Estimates, from a fitted model

Table. ML-estimated fundamental gap [eV].
As0.87Bi0.13SeI = 1.6
Ba2Er8Mg3O21Zn4 = 4.9
IK4O9ScTe3 = 3.6
In0.97Al0.01Sb0.03P0.99 = 1.3
KO9Sc3Zn4 = 3.8
V2Ge0.9Se0.1Cl8O3 = 2.0
Nb2Al2O9 = 4.3
SrCu2GeO4 = 2.3